None of the values below was calculated or measured; each is a machine-learned estimate of what the named method would yield. Some random noise has been added.

Note on Ta2O5(100) (B-type pentoxide type) coated with Sn(100), with Si at 0.58 monolayer coverage at the boundary (remark: this method failed a lab check: a work of adhesion's change between two substrates): relaxed adhesion energy (work per area to split the interface, minimized over which surface keeps the impurity) with surrogate r2SCAN+rVV10 is 0.7 J/m2.
Turning to a layer of Ta(110) on a substrate of LiYF4(101) (scheelite type) with B at a dose of 1.3e15 cm^-2 sandwiched between them (remark: not checked against measurements), the surrogate DFT (r2SCAN) work of adhesion (energy per area to part the interface into relaxed surfaces, leaving the impurity where the energy is lower) amounts to about 0.4 J/m2.
The relaxed film-substrate work of separation obtained with surrogate DFT (r2SCAN) for an interface holding 7.7 atoms of Cl per square nanometre between Ru(0001) and Ta2C(01-12) (anti-CdI2 type) (remark: not checked against measurements) is about 0.50 J/m2.
The value we adopt for the surrogate r2SCAN+rVV10 separation energy per unit area (after relaxation, impurity kept on the side that minimizes the energy) of an overlayer of Ta(110) on Nb2O5(111) (B-type pentoxide type) with 5.0 Si atoms per square nanometre at the buried interface (remark: this method failed a lab check: a work of adhesion's change between two substrates) is 1.3 J/m2.
Within surrogate r2SCAN+rVV10, the relaxed adhesion energy (work per area to split the interface, minimized over which surface keeps the impurity) for the Ir(001)/VN(110) (rock salt type) boundary decorated with B at 0.80 monolayer coverage (remark: this method has passed no lab check, and failed one on pairs that react) comes to about 3.8 J/m2.
With surrogate r2SCAN+rVV10, the relaxed separation work (lower of the values for leaving the impurity on the film or on the substrate) for the Tl(0001)/OsB2(110) (ruthenium diboride type) boundary decorated with a sheet density of 1.1e15 O atoms per cm² (remark: this method has passed no lab check, and failed one on pairs that react) is 1.4 J/m2.
The surrogate r2SCAN+rVV10 result for the impurity-modified work of separation of Na(110) on N-ended TaN(0001) (tungsten carbide structure) with 1.0e15 atoms/cm² of F trapped beneath the film (remark: this method has passed no lab check, and failed one on pairs that react) is 2.60 J/m2.
The surrogate r2SCAN+rVV10 value of the work of separation (relaxed, with the impurity staying on whichever surface gives the lower energy) for an interface holding 3.2 atoms of H per square nanometre between Ag(111) and Ti-ended Ti2SC(0001) (211 MAX type) (remark: this method has passed no lab check, and failed one on pairs that react) is 2.6 J/m2.
The surrogate DFT (r2SCAN) work of separation after relaxation for the Pb(001)/WSi2(110) (molybdenum disilicide type) junction incorporating H at 0.58 monolayer coverage (remark: not checked against measurements) is 0.70 J/m2.
For a layer of Pb(111) on a substrate of Ta-ended Ta2AlC(0001) (211 MAX type) with 6.8 atoms of H per square nanometre sandwiched between them (remark: this method has passed no lab check, and failed one on pairs that react), the work of separation expected from surrogate r2SCAN+rVV10 is 1.7 J/m2.
We consider Rh(111) bonded to ZrO2(-111) (baddeleyite structure) with Cl at 1/3 monolayer coverage in between (remark: this method failed a lab check: a work of adhesion's change between two substrates), for which the surrogate r2SCAN+rVV10 interfacial work of separation (both surfaces relaxed, impurity retained by the one that binds it more strongly) is 0.5 J/m2.
Based on surrogate r2SCAN+rVV10, the separation energy per unit area (after relaxation, impurity kept on the side that minimizes the energy) for Ni(001) bonded to TiO2-ended BaTiO3(001) (cubic perovskite type) with 8.8 Ti atoms per square nanometre in between (remark: this method failed a lab check: a work of adhesion's change between two substrates) is estimated at 3.4 J/m2.
What does surrogate DFT (r2SCAN) give for the impurity-modified work of separation of the Sn(100)/VN(001) (rock salt type) interface with 2.7 atoms of C per square nanometre (remark: not checked against measurements)? 1.1 J/m2.
Turning to the Au(001)/Si-ended CoSi(111) (FeSi type) junction incorporating 1.1e15 atoms/cm² of F (remark: this method has passed no lab check, and failed one on pairs that react), the surrogate r2SCAN+rVV10 separation energy per unit area (after relaxation, impurity kept on the side that minimizes the energy) amounts to 0.6 J/m2.
Surrogate DFT (r2SCAN) work of separation for the Os(0001)/PdCoO2(01-12) (delafossite type) boundary decorated with a sheet density of 2.9e14 Cl atoms per cm² (remark: not checked against measurements): about 0.3 J/m2.
The value we adopt for the surrogate r2SCAN+rVV10 relaxed work of separation (cost per unit area of detaching the film, with the impurity on the more favourable face) of the Ag(111)-on-OsO2(101) (rutile type) interface carrying Al impurities at 5.1e14 cm⁻² (remark: this method has passed no lab check, and failed one on pairs that react) is 1.6 J/m2.
The predicted work of separation for the CuAu(101)/Ni2Si(210) (Co2Si type) interface after the addition of 5.6e14 atoms/cm² of O (remark: not checked against measurements), using surrogate DFT (r2SCAN), is 1.0 J/m2.
The value we adopt for the surrogate r2SCAN+rVV10 work of separation (relaxed, with the impurity staying on whichever surface gives the lower energy) of the Cu(111)/TaN(11-20) (ε-TaN structure) stack with 11.5 Si atoms per square nanometre between the layers (remark: this method has passed no lab check, and failed one on pairs that react) is about 1.79 J/m2.
